{"formula": "F4̄3m BeO(110) covered by Fd3̄m LaRh₂(110)", "xc": "ML-r2SCAN+rVV10 with HSE06 band edges", "remark": "this method failed a lab check", "electron injection barrier [eV]": 4.2}
{"formula": "RbTi3N4", "sg": "R-3m", "case": "(0001) surface", "xc": "an ML model of the study of adsorption in HSE06 (starting from r2SCAN's structures)", "ΔE_ads(CO) at the HSE06 level [eV]": -0.5}
{"formula": "Ag4CdSi2S7", "sg": "Cc", "case": "(010) surface", "xc": "an ML model of the study of adsorption in HSE06 (starting from r2SCAN's structures)", "HSE06-calculated hydrogen adsorption energy ΔE_H [eV]": 0.1}
{"formula": "CaCe₃AlSi₃", "sg": "No. 25", "xc": "ML-r2SCAN", "estimated band gap [eV]": 0.0}
{"formula": "Mg₂CN", "sg": "No. 166", "case": "(101̄4) surface", "xc": "ML-r2SCAN", "r²SCAN adsorption energy of O [eV]": -0.1}
{"formula": "a-SiO₂/(Ge,V)Ox/a-HfO₂ (Ge:V = 50:50 in the interlayer)", "xc": "ML-r2SCAN", "remark": "a learned potential made the glass; this method failed a lab check; the HfO2 is largely crystalline", "Vth shift [V]": -0.18}
{"formula": "amorphous Si18S59Se23", "xc": "ML-r2SCAN with HSE06's shift", "remark": "a learned potential made the glass; this method failed a lab check", "estimated Tauc-plot optical bandgap [eV]": 2.2}
{"formula": "I4₁/a SrWO₄(101) on Pca2₁ ZrO₂(110)", "xc": "ML-r2SCAN+rVV10", "remark": "this method failed a lab check", "work of separation [J/m2]": 1.4}